Surrogate-model predictions

formula; system; theory; remark; transition level above valence band (-1/-2) [eV]
α-alumina; Fe dopant on an Al site neighboring a La dopant on an Al site (Fe_{Al}–La_{Al}); estimated HSE; shallow levels aren't counted; 7.37